Rough figures, taken from calculations and perturbed at random.

Density functional theory with approximate hybrid DFT (HSE06) puts the migration barrier (in all three dimensions) for migration of the copper interstitial in calcium difluoride (CaF2) (Fm-3m, fluorite-type, q = +2, unpaired electrons: 1) at about 1.46 eV.
For the V_As–C_As pair in cubic gallium monoarsenide, approximate hybrid DFT (HSE06) gives the metastable transition level below conduction band (+1/0) as about 1.62 eV.
Question: For the point defect Mg_Hf in ordered Hf0.5Zr0.5O2 (Pc, an ordered alloy), what is the transition level above valence band (-1/-2) in approximate PBE0? Answer: 1.44 eV.
When the body-centered cubic W(110)/bixbyite-type Pr2O3(110) contact (remark: this method failed a lab check: a barrier's change between two metals on one substrate; 4f levels left out) is treated with approximate r²SCAN+rVV10 with HSE06 band edges, the hole barrier is 4.01 eV.
